Estimates, from a fitted model

For each compound: ML-estimated atomic volume [Å³]; ML-estimated bulk modulus [GPa]
Ag3NbHO2F7 is 13.89 33.4
Y3B7Ir is 11.72 184
GaMo6S8 is 18.12 86
TaPdP2 is 15.19 180
Li0.9K0.1V2O4 is 10.20 144
MnP4H16Cl2O16 is 10.57 28.8
NbO3 is 13.20 108
HgLa2ZnS5 is 23.1 63